Surrogate-model predictions

surrogate r2SCAN+rVV10 gives the OsSi(100)/trigonal SiO2(01-11) interface a work of separation of 1.96 J/m². surrogate r2SCAN+rVV10 gives the BaNb7O9(001)/Y2C3(100) interface a work of separation of 1.77 J/m². surrogate r2SCAN+rVV10 gives P63/mmc Ru(0001) on Cmcm CaAg(010) a work of separation of 2.53 J/m². surrogate r2SCAN+rVV10 gives the SrAgP(10-10)/CuCrO2(1-102) interface a work of separation of 0.83 J/m².